1. amorphous Ge30Se70: ML-r2SCAN+D3 (remark: a learned potential made the glass) formation energy -0.16 eV/atom
2. amorphous GaO1.25N0.17: ML-r²SCAN (remark: a learned potential made the glass) formation energy -2.04 eV/atom
3. amorphous Ta0.41Si0.39Y0.16La0.04O1.83N0.18: ML-r²SCAN (remark: a learned potential made the glass) formation energy -2.92 eV/atom
4. amorphous Te48As37Si15: ML-r2SCAN+D3 (remark: a learned potential made the glass) formation energy 0.08 eV/atom
5. amorphous Sr52Ta23Se16Al9 oxide: ML-r²SCAN (remark: a learned potential made the glass) formation energy -2.97 eV/atom
6. amorphous Ge0.71Y0.22Ta0.07O1.19N0.49: ML-r²SCAN (remark: a learned potential made the glass) formation energy -2.00 eV/atom
7. amorphous SiO2-Y2O3-MgO-La2O3 (molar ratio 90.1:3.1:5.2:1.6): ML-r²SCAN (remark: a learned potential made the glass) formation energy -2.98 eV/atom
8. amorphous SiO2–Sc2O3–MgO (69.1 mol% SiO2, 21.2 mol% Sc2O3, 9.7 mol% MgO): ML-r²SCAN (remark: a learned potential made the glass) formation energy -3.17 eV/atom
9. amorphous As28Ge9Sb5Te58: ML-r2SCAN+D3 (remark: a learned potential made the glass) formation energy 0.09 eV/atom
10. amorphous SiO2–La2O3–Al2O3 (77.3 mol% SiO2, 16 mol% La2O3, 6.7 mol% Al2O3): ML-r²SCAN (remark: a learned potential made the glass) formation energy -3.16 eV/atom
11. amorphous Al2O3–SrO–SiO2 (36.1 mol% Al2O3, 42.2 mol% SrO, 21.8 mol% SiO2): ML-r²SCAN (remark: a learned potential made the glass) formation energy -3.18 eV/atom
12. amorphous Si0.51Sc0.49O0.97N0.52: ML-r²SCAN (remark: a learned potential made the glass) formation energy -2.57 eV/atom
13. amorphous Al2O3–SiO2–TiO2 (55 mol% Al2O3, 35.7 mol% SiO2, 9.3 mol% TiO2): ML-r²SCAN (remark: a learned potential made the glass) formation energy -3.07 eV/atom
14. amorphous Si85Ge15: ML-r2SCAN+D3 (remark: a learned potential made the glass) formation energy -0.49 eV/atom
15. amorphous Al2O3–Ta2O5–Ga2O3 (66 mol% Al2O3, 24 mol% Ta2O5, 10 mol% Ga2O3): ML-r²SCAN (remark: a learned potential made the glass) formation energy -3.00 eV/atom
16. amorphous Sb12Te45S43: ML-r2SCAN+D3 (remark: a learned potential made the glass) formation energy 0.02 eV/atom